Machine-learning estimates, not calculations

* wurtzite ZnO (P63mc), Sn_Zn substitutional defect immediately neighbouring Zr at a site normally held by Zn: surrogate HSE06 (remark: shallow levels aren't counted) (+4/+3) level measured from the valence band maximum 1.59 eV